{"formula": "triclinic CaBi6O4(AsO4)4", "sg": "P-1", "xc": "ML-HSE06", "predicted band gap [eV]": 4.79}
{"formula": "zinc silicate-II", "case": "aluminum incorporated on the silicon sublattice", "xc": "ML-r²SCAN with HSE06 band edges", "remark": "further charges may be stable", "transition level ε(0/−1) measured from the VBM [eV]": 1.64}
{"formula": "tetragonal intermetallic ScZr2Sn2(210) surface", "sg": "P4/mbm", "xc": "ML-r²SCAN", "electron work function [eV]": 3.94}
{"formula": "hexagonal intermetallic ScPt5(10-11) surface", "sg": "P6/mmm", "xc": "ML-r²SCAN", "electron work function [eV]": 4.99}
{"formula": "Mn", "sg": "Fm-3m", "case": "Mn migration by the vacancy mechanism, path: the easiest", "xc": "ML-r²SCAN on a learned potential's paths", "diffusion barrier [eV]": 0.70}
{"formula": "tetragonal MgHoVO2Br2", "sg": "I4mm", "xc": "ML-HSE06", "remark": "4f levels left out", "predicted band gap [eV]": 2.45}
{"formula": "junction between AlP and GaAs0.6875Sb0.3125, coherently strained to (001)-oriented Si0.5Ge0.5", "xc": "ML-HSE06 + SOC", "remark": "this method failed a lab check", "valence band offset of AlP with respect to GaAs0.6875Sb0.3125 [eV]": -1.54}
{"formula": "a-BeSiO3 deposited on Si", "xc": "ML-r²SCAN with hybrid band edges", "remark": "a learned potential made the glass; this method failed a lab check", "electron barrier height [eV]": 2.76}
{"formula": "LaZr3", "sg": "P4/mmm", "xc": "ML-r²SCAN", "E_f [eV atom⁻¹]": 0.11}
{"formula": "a-Ge–As–Te (21 at.% Ge, 26 at.% As and 53 at.% Te)", "xc": "an ML model of a learned potential", "volumetric mass density [g/cm3]": 5.20}
{"formula": "Ho16Ta2TeMo4N", "sg": "P4/mbm", "case": "(310) surface", "xc": "ML-r²SCAN+rVV10", "surface energy σ [J m-2]": 1.46}
{"formula": "triclinic Ge4SeTe3(001) surface", "sg": "P-1", "xc": "ML-r²SCAN+D4", "E_vac − E_VBM [eV]": 4.65}